Machine-learning estimates, not calculations

ML-predicted HSE06 run on BeO, interstitial N [+1], wurtzite finished: migration enthalpy = 2.5 eV
surrogate HSE06 run on β-Si3N4, Fe interstitial carrying total charge +2 finished: activation energy for migration = 0.38 eV
ML-HSE06 run on monoclinic HfO2, Fe_Hf-Zr_Hf pair finished: binding energy for Fe_Hf(+1) + Zr_Hf(0) → Fe_Hf–Zr_Hf(+1) = 0 eV
ML-predicted r2SCAN run on SiC (P63mc), interstitial N diffusion, 4H, charge -2 finished: hopping barrier for long-range diffusion = 2 eV
ML-HSE06 run on cubic GaP, As_P-V_Ga pair finished: neutral complex dissociation energy = 0.58 eV
ML-predicted HSE06 run on wurtzite ZnO (P63mc), complex of a rhenium atom occupying a zinc site and an extra, interstitial nitrogen atom finished: energy released by the reaction Re_Zn(+2) + N_i(0) → Re_Zn–N_i(+2) = 1.77 eV
estimated HSE06 run on hafnon, HfSiO4, Mo on Hf's site next to Se on O's site (remark: shallow levels aren't counted) finished: -1/-2 level relative to the VBM = 6.15 eV
surrogate HSE06 run on zinc-blende GaAs (F-43m), complex of Mn at a Ga site and a N atom occupying an As site finished: defect-pair binding energy for Mn_Ga(0) + N_As(0) → Mn_Ga–N_As(0) = 0.37 eV
estimated HSE06 run on zinc-blende SiGe, nearest-neighbor pair of a B_Si substitution and an Au_Ge substitution, an ordered alloy finished: Fermi-level-dependent binding energy at mid-gap = -0.09 eV
ML-estimated HSE06 run on MgO (Fm-3m), Mg substituting for O next to one Cr atom in an interstitial position finished: equilibrium binding energy at mid-gap = 0.74 eV
estimated HSE06 run on BN (F-43m), complex of interstitial F and an extra, interstitial N atom finished: binding energy (positive if they attract) (F_i(-1) + N_i(0) → F_i–N_i(-1)) = 0.99 eV
estimated HSE06 run on sphalerite ZnTe, Al_Zn-Sb_Zn pair finished: binding energy of the complex formed via Al_Zn(+1) + Sb_Zn(0) → Al_Zn–Sb_Zn(+1) = 0.16 eV
estimated HSE06 run on monoclinic ZrO2, Lu_Zr-P_O complex finished: binding energy evaluated at mid-gap = 0.46 eV
surrogate HSE06 run on InGaZnO4 (P2/m), As on Ga's site next to Ca on In's site, an ordered alloy finished: binding energy (positive if they attract) (Fermi level at the valence band's top) = 0.15 eV
ML-estimated HSE06 run on 2H-WSe2 (P63/mmc), complex of a single Nb atom replacing W and B at a site normally held by W at nearest-neighbour separation finished: pair binding energy (B_W(0) + Nb_W(-1) → B_W–Nb_W(-1)) = 0.17 eV
estimated HSE06 run on silicon, Pd_Si-Sb_Si pair finished: energy lowering upon pairing, Pd_Si(0) + Sb_Si(+1) → Pd_Si–Sb_Si(+1) = 0.23 eV
estimated HSE06 run on wurtzite GaN, Mg_Ga-Cu_i complex (remark: shallow levels aren't counted) finished: ε(+1/0) above the valence band maximum = 1.2 eV
estimated HSE06 run on α-Al2O3, Hf in place of one Al atom next to an extra, interstitial Mn atom finished: reaction energy gain for Hf_Al(+1) + Mn_i(+3) → Hf_Al–Mn_i(+4) = -1.13 eV
ML-HSE06 run on La2O3, interstitial Ba [+2], hexagonal finished: migration barrier = 1.32 eV
ML-r2SCAN run on zinc-blende BAs, Cr in interstitial configuration in charge state +3 finished: migration barrier = 2.48 eV
ML-estimated r2SCAN run on Ni (Fm-3m), Hf_Ni-V_Ni pair, fcc finished: activation energy for migration = 1.37 eV
ML-estimated HSE06 run on bulk 2H-WS2, one Ag atom in place of a host W atom adjacent to the Re-on-W substitution finished: binding energy of the pair in charge state -2 = 1.19 eV
ML-HSE06 run on anatase (TiO2), Re_Ti-H_i complex (remark: shallow levels aren't counted) finished: +2/+1 ionization level above the VBM = 3.45 eV
ML-estimated r2SCAN run on NiSi, Mo substituting Si and migrating via a Si vacancy, orthorhombic finished: diffusion barrier = 1.78 eV
ML-predicted HSE06 run on 2H-MoS2 (P63/mmc), interstitial O atom next to N occupying one S site finished: binding energy for all-neutral constituents = 0.55 eV
ML-predicted HSE06 run on C (Fd-3m), nearest-neighbour configuration of a single Be atom replacing C and an interstitial Mn atom (remark: shallow levels aren't counted) finished: +1/0 level below the conduction band minimum = 2.8 eV
surrogate HSE06 run on AlN, interstitial Sc atoms [+3], wurtzite finished: long-range migration barrier = 1.66 eV
estimated HSE06 run on germanium, Si in place of one Ge atom beside In on the Ge site finished: binding energy in the neutral charge state = 0 eV
ML-predicted HSE06 run on rutile SnO2, Ge_Sn-In_Sn pair (remark: shallow levels aren't counted) finished: transition level for 0/-1 relative to the VBM = 0.86 eV
estimated HSE06 run on bixbyite In2O3, P_O substitutional defect as a nearest neighbour of Zn on the In sublattice finished: complex binding energy, P_O(+5) + Zn_In(-1) → P_O–Zn_In(+4) = 3.33 eV
ML-estimated HSE06 run on zinc-blende InP, La at an In site next to interstitial Cl finished: reaction energy gain for La_In(0) + Cl_i(+1) → La_In–Cl_i(+1) = 0.32 eV
estimated HSE06 run on cubic GaSb, interstitial Be atom in the first coordination shell of F substituting for Sb finished: complex binding energy with E_F at mid-gap = 1.58 eV